Estimates for ideal, clean interfaces

* orthorhombic Bi2SiO5(100)/hexagonal AgCoO2(10-10): ML-predicted r2SCAN+rVV10 work of separation 1.03 J/m²
* film of Ag(111) on Y-ended YB2(0001): ML-predicted r2SCAN+rVV10 (remark: this method has passed no lab check, and failed one on pairs that react) work of separation 2.35 J/m²
* Fm-3m Ag(100) on Fm-3m NaBr(100): ML-predicted r2SCAN+rVV10 (remark: this method failed a lab check: work of separation) work of separation 0.43 J/m²
* cubic Mo(110)/tetragonal CdZnTe2(112) [zincblende (110)]: ML-predicted r2SCAN+rVV10 (remark: this method failed a lab check: work of separation) work of separation 2.04 J/m²
* Pb(111) on MoN-ended MoN(11−20) (δ-MoN structure): ML-predicted r2SCAN+rVV10 (remark: this method has passed no lab check, and failed one on pairs that react) work of separation 1.73 J/m²
* orthorhombic PtO2(100)/rhombohedral LaAlO3(10-14): ML-predicted r2SCAN+rVV10 work of separation 3.02 J/m²
* Fd-3m La2Hf2O7(110) on P42/mnm MgF2(100): ML-predicted r2SCAN+rVV10 work of separation 0.67 J/m²
* R-3m CaCN2(11-20) on R-3m MgCN2(01-12): ML-predicted r2SCAN+rVV10 work of separation 0.64 J/m²
* cubic ZrW2(110)/cubic Pt(111): ML-predicted r2SCAN+rVV10 work of separation 6.19 J/m²
* trigonal Co2AlSi2(01-11)/tetragonal Cu2CdSnTe4(101): ML-predicted r2SCAN+rVV10 (remark: this method failed a lab check: work of separation) work of separation 1.34 J/m²
* orthorhombic Nb2C(100)/tetragonal ZrSiS(001): ML-predicted r2SCAN+rVV10 work of separation 2.19 J/m²
* cubic LaCd(111)/tetragonal MgF2(101): ML-predicted r2SCAN+rVV10 (remark: this method failed a lab check: work of separation) work of separation 0.85 J/m²